Surrogate-model predictions

compound & method & remark & result \\
\hline
cubic LaTe(100)/monoclinic Ga$_2$Se$_3$(010) & surrogate r²SCAN+rVV10 & this method failed a lab check: work of separation & ideal work of separation (W$_{sep}$) 1.37 J m-2 \\
CaTiO$_3$(100) (orthorhombic perovskite structure) covered by In(101) & surrogate r²SCAN+rVV10 & this method failed a lab check: a work of adhesion's change between two substrates & separation work 0.61 J m-2 \\
orthorhombic Cu$_2$GeTe$_3$(010)/cubic Rb$_2$Te(110) & surrogate r²SCAN+rVV10 & this method failed a lab check: work of separation & ideal work of separation (W$_{sep}$) 0.45 J m-2 \\
NiSi(111) (MnP structure) covered by Mo(110) & surrogate r²SCAN+rVV10 & this method has passed no lab check, and failed one on pairs that react & separation work 4.26 J m-2 \\
cubic TaC(100)/tetragonal Ni$_2$B(211) & surrogate r²SCAN+rVV10 & - & ideal work of separation (W$_{sep}$) 3.36 J m-2 \\
monoclinic TiO(201)/tetragonal Mo$_3$B$_2$(201) & surrogate r²SCAN+rVV10 & - & ideal work of separation (W$_{sep}$) 2.95 J m-2 \\
P-31m Ta2N(10-10) on Pm-3m FeRh(110) & surrogate r²SCAN+rVV10 & - & ideal work of separation (W$_{sep}$) 3.77 J m-2 \\
orthorhombic CrB(010)/orthorhombic YGe$_3$(001) & surrogate r²SCAN+rVV10 & - & ideal work of separation (W$_{sep}$) 3.83 J m-2 \\
I4/mmm TiAl3(101) on P42/mnm ZnF2(100) & surrogate r²SCAN+rVV10 & this method failed a lab check: work of separation & ideal work of separation (W$_{sep}$) 2.17 J m-2 \\
tetragonal Y$_2$BiO$_2$(101)/hexagonal PbI$_2$(0001) [4H polytype] & surrogate r²SCAN+rVV10 & this method failed a lab check: work of separation & ideal work of separation (W$_{sep}$) 0.57 J m-2 \\
NaCl-type ThGe(100)/cubic Mo$_3$Ga(100) & surrogate r²SCAN+rVV10 & - & ideal work of separation (W$_{sep}$) 2.92 J m-2 \\
monoclinic MoO$_2$(010)/NaCl-type ErAs(100) & surrogate r²SCAN+rVV10 & - & ideal work of separation (W$_{sep}$) 1.3 J m-2 \\
cubic YSe(100)/cubic Ca$_3$SnO(110) & surrogate r²SCAN+rVV10 & this method failed a lab check: work of separation & ideal work of separation (W$_{sep}$) 0.54 J m-2 \\
P63/mcm Hf5Si3(0001) on I41/amd Sn(101) & surrogate r²SCAN+rVV10 & - & ideal work of separation (W$_{sep}$) 2.73 J m-2 \\
orthorhombic perovskite SrRuO$_3$(100)/TaN(10$\bar{1}$1) (P$\bar{6}$2m) & surrogate r²SCAN+rVV10 & - & ideal work of separation (W$_{sep}$) 3.03 J m-2 \\
TiO$_2$(100) (rutile structure) covered by La(111) & surrogate r²SCAN+rVV10 & this method failed a lab check: a work of adhesion's change between two substrates & separation work 2.06 J m-2 \\
tetragonal LaOF(100)/δ-ZnCl$_2$(110) & surrogate r²SCAN+rVV10 & - & ideal work of separation (W$_{sep}$) 0.38 J m-2 \\
orthorhombic ScGe(010)/cubic GaP(110) & surrogate r²SCAN+rVV10 & this method failed a lab check: work of separation & ideal work of separation (W$_{sep}$) 1.41 J m-2 \\
cubic Ca(100)/cubic LaP(100) & surrogate r²SCAN+rVV10 & this method failed a lab check: work of separation & ideal work of separation (W$_{sep}$) 1.15 J m-2 \\
hexagonal Pt$_2$Ge(11$\bar{2}$1)/fcc Rh(110) & surrogate r²SCAN+rVV10 & - & ideal work of separation (W$_{sep}$) 3.77 J m-2 \\
monoclinic CoGe(001)/orthorhombic PtGe$_2$(010) & surrogate r²SCAN+rVV10 & - & ideal work of separation (W$_{sep}$) 2.85 J m-2 \\
tetragonal NbAs(001)/rhombohedral BaSiF$_6$(10$\bar{1}$0) & surrogate r²SCAN+rVV10 & this method failed a lab check: work of separation & ideal work of separation (W$_{sep}$) 0.43 J m-2 \\
YVO$_4$(110) (zircon structure) covered by Cu(111) & surrogate r²SCAN+rVV10 & this method failed a lab check: a work of adhesion's change between two substrates & separation work 0.71 J m-2 \\
orthorhombic LaGaO$_3$(100)/rhombohedral NdAlO$_3$(10$\bar{1}$4) & surrogate r²SCAN+rVV10 & - & ideal work of separation (W$_{sep}$) 3.3 J m-2 \\